# Estimates from a network trained on simulations for possibly hypothetical materials

Task: estimate the ML-r²SCAN result for TiRuTe in F-43m, #216.
Answer: ΣI_IR 2280 km/mol